Properties predicted by machine learning for known or invented materials (not simulated directly)

## a-Si–Al–Y–O–N (17.5 at.% Si, 17.1 at.% Al, 2.6 at.% Y, 59.7 at.% O and 3.1 at.% N)
ML-DFT (r2SCAN) results
remark: a learned potential made the glass
estimated E_gap (incl. tail states): 4.03 eV

## amorphous As37Sr23Al22Ti18 oxide
ML-hybrid DFT (HSE06) results
remark: a learned potential made the glass
estimated E_gap (incl. tail states): 4.71 eV

## amorphous Te70Ti30 oxynitride with 10% N
ML-DFT (r2SCAN) results
remark: a learned potential made the glass
estimated E_gap (incl. tail states): 2.15 eV

## a-GaGeSiTeSe (atomic ratio Ga:Ge:Si:Te:Se = 7:31:4:49:9)
ML-r2SCAN+D3 results
remark: a learned potential made the glass
estimated electronic band gap ignoring tail states: 1.07 eV

## a-Al–Y–Si–O (17.9 at.% Al, 11.1 at.% Y, 9.2 at.% Si and 61.8 at.% O)
ML-hybrid DFT (HSE06) results
remark: a learned potential made the glass
estimated E_gap (incl. tail states): 5.51 eV

## a-GeAsSbSeS (atomic ratio Ge:As:Sb:Se:S = 31:26:7:11:25)
ML-hybrid DFT (HSE06) results
remark: a learned potential made the glass
estimated electronic band gap ignoring tail states: 1.78 eV

## a-SiAsS (atomic ratio Si:As:S = 21:37:42)
ML-r2SCAN+D3 results
remark: a learned potential made the glass
estimated electronic band gap ignoring tail states: 2.07 eV

## a-AsS (atomic ratio As:S = 31:69)
ML-hybrid DFT (HSE06) results
remark: a learned potential made the glass
estimated electronic band gap ignoring tail states: 2.78 eV